Estimates for ideal, clean interfaces

Q: What does ML-predicted r2SCAN+rVV10 give for tetragonal Mo5Si3 (110) on cubic Co (111)?
A: The separation work is 4.13 J/m².

Task: estimate the ML-predicted r2SCAN+rVV10 result for hexagonal AuSn (10-10) on cubic Pd (111).
Answer: separation work 2.78 J/m²

Q: What does ML-predicted r2SCAN+rVV10 give for orthorhombic HfSi2 (001) on HfO2 (110) (Pca2_1) (remark: this method failed a lab check: work of separation)?
A: The separation work is 1.54 J/m².

Q: What does ML-predicted r2SCAN+rVV10 give for tetragonal Ni2B (101) on monoclinic GdNbO4 (110) (remark: this method failed a lab check: work of separation)?
A: The separation work is 1.33 J/m².

Task: estimate the ML-predicted r2SCAN+rVV10 result for hexagonal HfB2 (11-20) on W (100) (Pm-3n).
Answer: separation work 5.42 J/m²

Task: estimate the ML-predicted r2SCAN+rVV10 result for cubic Co2MnSi (110) on tetragonal W5Si3 (110).
Answer: separation work 4.11 J/m²

Task: estimate the ML-predicted r2SCAN+rVV10 result for tetragonal FePt (101) on cubic YAg (100).
Answer: separation work 3.72 J/m²

Task: estimate the ML-predicted r2SCAN+rVV10 result for tetragonal TiAl3 (112) on trigonal Ta2N (10-10).
Answer: separation work 3.82 J/m²

Q: What does ML-predicted r2SCAN+rVV10 give for Pm-3m CoAl(111) on I41/amd Sn(110)?
A: The separation work is 3.49 J/m².

Task: estimate the ML-predicted r2SCAN+rVV10 result for Pm-3m NiAl(110) on P42/mnm IrO2(110).
Answer: separation work 3.1 J/m²

Task: estimate the ML-predicted r2SCAN+rVV10 result for cubic Al (100) on tetragonal Dy2O2Te (103) (remark: this method failed a lab check: work of separation).
Answer: separation work 1.07 J/m²

Q: What does ML-predicted r2SCAN+rVV10 give for tetragonal Zr2Ni (110) on W (110) (Im-3m)?
A: The separation work is 4.65 J/m².

Task: estimate the ML-predicted r2SCAN+rVV10 result for P4/mbm Hf3Ge2(111) on R-3m MgCN2(01-12) (remark: this method failed a lab check: work of separation).
Answer: separation work 1.14 J/m²

Task: estimate the ML-predicted r2SCAN+rVV10 result for cubic Rh (110) on tetragonal Ni3P (100).
Answer: separation work 4.41 J/m²

Q: What does ML-predicted r2SCAN+rVV10 give for orthorhombic Nb2B3 (010) on tetragonal Mo5Si3 (101)?
A: The separation work is 4.32 J/m².

Q: What does ML-predicted r2SCAN+rVV10 give for tetragonal V3B2 (100) on trigonal TiS2 (0001) (remark: this method failed a lab check: work of separation)?
A: The separation work is 2.67 J/m².

Task: estimate the ML-predicted r2SCAN+rVV10 result for cubic NbIr3 (100) on tetragonal PdHg (101).
Answer: separation work 3.46 J/m²

Task: estimate the ML-predicted r2SCAN+rVV10 result for cubic Ta (110) on cubic NiAl (110).
Answer: separation work 4.33 J/m²

Q: What does ML-predicted r2SCAN+rVV10 give for Fm-3m Al(111) on Im-3m Ra(100)?
A: The separation work is 0.97 J/m².

Task: estimate the ML-predicted r2SCAN+rVV10 result for trigonal BaSb2O6 (10-11) on rhombohedral GaF3 (01-12).
Answer: separation work 0.89 J/m²

Q: What does ML-predicted r2SCAN+rVV10 give for cubic ZrRu (110) on orthorhombic Ag2SO4 (011) (remark: this method failed a lab check: work of separation)?
A: The separation work is 2.33 J/m².

Task: estimate the ML-predicted r2SCAN+rVV10 result for P4/mmm MnIr(110) on F-43m AlSb(110) (remark: this method failed a lab check: work of separation).
Answer: separation work 2.59 J/m²

Task: estimate the ML-predicted r2SCAN+rVV10 result for cubic FeNi3 (100) on tetragonal MgF2 (100) (remark: this method failed a lab check: work of separation).
Answer: separation work 0.5 J/m²

Task: estimate the ML-predicted r2SCAN+rVV10 result for P4/mmm MnPd(001) on Fm-3m PrN(100) (remark: this method failed a lab check: work of separation).
Answer: separation work 2.07 J/m²

Task: estimate the ML-predicted r2SCAN+rVV10 result for I41/amd In2S3(001) on Pm-3m CsPbF3(100).
Answer: separation work 0.56 J/m²

Q: What does ML-predicted r2SCAN+rVV10 give for cubic Li (110) on orthorhombic LaYO3 (100) (remark: this method failed a lab check: work of separation)?
A: The separation work is 1.11 J/m².

Task: estimate the ML-predicted r2SCAN+rVV10 result for tetragonal ThOS (001) on orthorhombic ZnSb (100).
Answer: separation work 0.33 J/m²

Q: What does ML-predicted r2SCAN+rVV10 give for rhombohedral PdCoO2 (01-12) on tetragonal TaNi2 (001)?
A: The separation work is 2.92 J/m².

Q: What does ML-predicted r2SCAN+rVV10 give for monoclinic Co2Al9 (001) on trigonal Ti2O (0001)?
A: The separation work is 4.18 J/m².

Task: estimate the ML-predicted r2SCAN+rVV10 result for cubic Co2FeAl (111) on hexagonal Pt2Si3 (0001).
Answer: separation work 5.14 J/m²

Task: estimate the ML-predicted r2SCAN+rVV10 result for rhombohedral PdCoO2 (01-12) on monoclinic NbSe3 (10-1).
Answer: separation work 0.6 J/m²

Q: What does ML-predicted r2SCAN+rVV10 give for cubic TbZn (110) on hexagonal Lu (10-10)?
A: The separation work is 2.4 J/m².